Machine-learning estimates for materials that may not exist (not first-principles results).

At the ML model of an optimally tuned hybrid with spin-orbit coupling level, YAsOS2 [P21/c, no. 14] shows a predicted band gap of 2.2 eV.
At the ML-evGW0 level, AlBi3O6 [R-3, no. 148] shows a predicted band gap of 3.7 eV.
At the ML-HSE06 hybrid DFT level, PtSi35C36 [P3m1] shows a predicted band gap of 1.0 eV.
At the ML-HSE06 hybrid DFT level, barium magnesium pyrophosphate [P21/c, no. 14] shows a predicted band gap of 7.1 eV.